# ML estimates

* CrCaSi₄O₁₀ (No. 186): ML-r2SCAN+U shifted to the HSE06 gap nc(589 nm) 1.61
* YSc5Pt6 (Cmmm): ML-r2SCAN product of bulk resistivity and mean free path (ρ0λ) along the optimal axis 8.4 ×10⁻¹⁶ Ω m²
* LuTe₁₂O₁₂ (No. 123): ML-r2SCAN energy of cohesion 3.53 eV/atom
* Sr2CrF8 (P-1): ML-r2SCAN+U universal elastic anisotropy (AU) 2.9
* Na9LuHg12O18 (P-1): ML-r2SCAN birefringence Δn 0.273
* CoTa₄P (No. 124): ML-r2SCAN ρ × λ (worst axis) 32.1 ×10⁻¹⁶ Ω m²
* Ru₂VIr₃ (No. 65): ML-r2SCAN interband imaginary permittivity ε″ at 3 eV 27.2
* Tl2Sr4Cu2HgO10 (I4/mmm): ML-r2SCAN Curie-Weiss temperature θCW -263 K
* GaZr₆Ge (No. 187): ML-r2SCAN ρ × λ (worst axis) 26.3 ×10⁻¹⁶ Ω m²
* Ni6RhGa (P4/mmm): ML-r2SCAN largest local moment 0.86 Bohr magnetons
* Bi₁₁Pb₂ (No. 200): ML-r2SCAN ρ 9.9 g/cm^3
* InSnLu (No. 189): ML-r2SCAN imaginary part of the dielectric constant at a wavelength of 633 nm 27.3
* PtGd₂AcF₁₃ (No. 14): ML-r2SCAN estimated direct band gap with SOC 3.24 eV
* Rb4Hg3Ge2S2Cl14 (Pbca), Cl vacancy, in the growth that favours it most: ML-r2SCAN+rVV10 with HSE06 band edges (remark: further charges may be stable) formation energy at the VBM for charge state -1 3.63 eV
* In₄NP₃ (No. 38), sulfur on the phosphorus site (S_P): ML-HSE06 (remark: further charges may be stable) (+1/0) CTL below the CBM 0.00 eV
* Bi₃AgDy₂Na₂Te₉ (No. 166): ML-r2SCAN widest gap in the phonon density of states 0 cm^-1